Estimates for ideal, clean interfaces

Fm-3m Pb(100)/P6_3/mmc TiSe(10-10) by ML-r2SCAN+rVV10 => work of separation per unit area 0.67 J m⁻²
P4/nmm BaHfN2(001)/P-3m1 CaMg2Bi2(0001) by ML-r2SCAN+rVV10 => work of separation per unit area 0.9 J m⁻²
I4/mmm Pt2Si(100)/P-6m2 TaN(10-10) by ML-r2SCAN+rVV10 => work of separation per unit area 1.49 J m⁻²
In(101) bonded to SnO(001) by ML-r2SCAN+rVV10 (remark: this method failed a lab check: a work of adhesion's change between two substrates) => interface separation energy 0.36 J m⁻²
Pm-3m TiRu(100)/Pm-3m SrMg(110) by ML-r2SCAN+rVV10 => work of separation per unit area 2.65 J m⁻²
F-43m GaP(111)B/Fm-3m Xe(111) by ML-r2SCAN+rVV10 => work of separation per unit area 0.18 J m⁻²
P2_1/c XeF4(10-2)/R-3m NaLuS2(10-14) by ML-r2SCAN+rVV10 => work of separation per unit area 0.77 J m⁻²
Pnma Co2Si(001)/Fm-3m PbTe(100) by ML-r2SCAN+rVV10 (remark: this method failed a lab check: work of separation) => work of separation per unit area 1.44 J m⁻²
P2_1/m ZrSe3(001)/P4_2/mnm MgF2(110) by ML-r2SCAN+rVV10 => work of separation per unit area 0.22 J m⁻²
P6_3/mmc Pt2Si3(0001)/Fd-3m ZrMo2(111) by ML-r2SCAN+rVV10 => work of separation per unit area 4.36 J m⁻²
Pmmn Cu3Ge(100)/Pm-3m Ti3AlC(111) by ML-r2SCAN+rVV10 => work of separation per unit area 3.39 J m⁻²
I4/mmm WSi2(110) on I4/mmm Cs2HgO2(110) by ML-r2SCAN+rVV10 (remark: this method failed a lab check: work of separation) => work of separation per unit area 1.43 J m⁻²